tetragonal Tl4PuO5 (#87) | ML-r2SCAN+U shifted to the HSE06 gap | direct optical absorption onset E_onset at 10 μm⁻¹: 3.00 eV
rhombohedral BaGeF6 (#148) | ML-r2SCAN+rVV10 shifted to the HSE06 gap | direct optical absorption onset E_onset at 10 μm⁻¹: 9.70 eV
rhombohedral In3RhO6 (#148) | ML-r2SCAN shifted to the HSE06 gap | direct optical absorption onset E_onset at 10 μm⁻¹: 3.91 eV
triclinic C24H26N8 (#2) | ML-r2SCAN+rVV10 shifted to the HSE06 gap | direct optical absorption onset E_onset at 10 μm⁻¹: 3.97 eV
cubic Ce4TiS8 (#216) | ML-r2SCAN shifted to the HSE06 gap | direct optical absorption onset E_onset at 10 μm⁻¹: 2.17 eV
orthorhombic FrNa2P (#59) | ML-r2SCAN+rVV10 shifted to the HSE06 gap | direct optical absorption onset E_onset at 10 μm⁻¹: 2.03 eV
AlTaO4 (P2/c) | ML-r2SCAN shifted to the HSE06 gap | direct optical absorption onset E_onset at 10 μm⁻¹: 6.01 eV
monoclinic CsCdAg4Sb3F24 (#8) | ML-r2SCAN shifted to the HSE06 gap | direct optical absorption onset E_onset at 10 μm⁻¹: 1.79 eV
trigonal Na18Zn2Ni5O17 (#162) | ML-r2SCAN+U shifted to the HSE06 gap | direct optical absorption onset E_onset at 10 μm⁻¹: 3.26 eV
orthorhombic CaCuScSeO2 (#63) | ML-r2SCAN shifted to the HSE06 gap | direct optical absorption onset E_onset at 10 μm⁻¹: 3.54 eV
Cs2KTaTe4 (I-42m) | ML-r2SCAN+rVV10 shifted to the HSE06 gap | direct optical absorption onset E_onset at 10 μm⁻¹: 2.46 eV
RbTl3I4 (Cmmm) | ML-r2SCAN+rVV10 shifted to the HSE06 gap | direct optical absorption onset E_onset at 10 μm⁻¹: 3.77 eV
monoclinic Ni2Fe3V(AsO4)6 (#4) | ML-r2SCAN+U shifted to the HSE06 gap | direct optical absorption onset E_onset at 10 μm⁻¹: 3.84 eV
hardystonite (Ca2ZnSi2O7) | ML-r2SCAN shifted to the HSE06 gap | direct optical absorption onset E_onset at 10 μm⁻¹: 7.26 eV
triclinic Rb2TlIn5Te4S6 (#2) | ML-r2SCAN+rVV10 shifted to the HSE06 gap | direct optical absorption onset E_onset at 10 μm⁻¹: 2.53 eV
Ca2ZrN3 (P-1) | ML-r2SCAN shifted to the HSE06 gap | direct optical absorption onset E_onset at 10 μm⁻¹: 2.74 eV
monoclinic KCr5S8 (#8) | ML-r2SCAN shifted to the HSE06 gap | direct optical absorption onset E_onset at 10 μm⁻¹: 2.49 eV
cubic Sr2AuAs (#225) | ML-r2SCAN+rVV10 shifted to the HSE06 gap | direct optical absorption onset E_onset at 10 μm⁻¹: 1.12 eV
orthorhombic C2S3 (#62) | ML-r2SCAN+rVV10 shifted to the HSE06 gap | direct optical absorption onset E_onset at 10 μm⁻¹: 2.60 eV
trigonal Cs3BiSb2O8 (#164) | ML-r2SCAN shifted to the HSE06 gap+SOC | direct optical absorption onset E_onset at 10 μm⁻¹: 3.99 eV
orthorhombic HfZn3In2Hg2S8 (#25) | ML-r2SCAN+rVV10 shifted to the HSE06 gap | direct optical absorption onset E_onset at 10 μm⁻¹: 2.63 eV
La3AgTeSe7 (P63) | ML-r2SCAN+rVV10 shifted to the HSE06 gap | direct optical absorption onset E_onset at 10 μm⁻¹: 2.22 eV
In2Te5 (C2/m) | ML-r2SCAN+rVV10 shifted to the HSE06 gap | direct optical absorption onset E_onset at 10 μm⁻¹: 1.86 eV
Cs2Sc2UTe6 (C2/m) | ML-r2SCAN+rVV10 shifted to the HSE06 gap | direct optical absorption onset E_onset at 10 μm⁻¹: 2.48 eV
tetragonal CaY2Ge2O8 (#82) | ML-r2SCAN shifted to the HSE06 gap | direct optical absorption onset E_onset at 10 μm⁻¹: 6.57 eV
monoclinic EuSc3(BO3)4 (#15) | ML-r2SCAN shifted to the HSE06 gap | direct optical absorption onset E_onset at 10 μm⁻¹: 2.97 eV
monoclinic Ag6Nb2O5(AsO4)2 (#15) | ML-r2SCAN shifted to the HSE06 gap | direct optical absorption onset E_onset at 10 μm⁻¹: 4.11 eV
Na3ThIr3O8 (R-3m) | ML-r2SCAN shifted to the HSE06 gap | direct optical absorption onset E_onset at 10 μm⁻¹: 3.39 eV
Cs3MnNi2Br9 (P63/mmc) | ML-r2SCAN+U+rVV10 shifted to the HSE06 gap | direct optical absorption onset E_onset at 10 μm⁻¹: 3.65 eV
triclinic C20H24F6N6O2Hf (#2) | ML-r2SCAN+rVV10 shifted to the HSE06 gap | direct optical absorption onset E_onset at 10 μm⁻¹: 4.55 eV
TlAg2PS4 (I222) | ML-r2SCAN shifted to the HSE06 gap | direct optical absorption onset E_onset at 10 μm⁻¹: 3.31 eV
monoclinic ZnSnAsP (#9) | ML-r2SCAN+rVV10 shifted to the HSE06 gap | direct optical absorption onset E_onset at 10 μm⁻¹: 2.26 eV